| crystal | symmetry | case | functional | diffusion barrier [eV] |
|---|---|---|---|---|
| monoclinic MgP2 | P21/c | Va_Mg migration, ion charge: 2, path: the easiest | ML-r2SCAN on a learned potential's paths | 0.8 |
| tetragonal GaBi3 | P-4m2 | Va_Bi migration, path: the easiest | ML-r2SCAN on a learned potential's paths | 0.4 |
| Fr2CdSiSe2S2 | C2 | Fr migration by the interstitial mechanism, charge: 1, path: the easiest | ML-r2SCAN on a learned potential's paths | 0.1 |
| orthorhombic GeSe (germanium selenide) | Pnma | Va_Se migration, ion charge: -2, path: the easiest | ML-HSE06 on a learned potential's paths | 0.7 |
| Hf6BiTe | P4/mmm | Te migration by the interstitial mechanism, path: the easiest | ML-r2SCAN on a learned potential's paths | 1.0 |
| Ni5RhTe12 | C2/m | Ni migration by the interstitial mechanism, path: the easiest | ML-r2SCAN on a learned potential's paths | 0.9 |
| triclinic TiCrO3 | P1 | Va_Cr migration, ion charge: 3, path: the easiest | ML-HSE06 on a learned potential's paths | 2.2 |
| Rb2Ti4O9 | P63/m | Ti migration by the vacancy mechanism, charge: 1, path: the easiest | ML-r2SCAN on a learned potential's paths | 1.7 |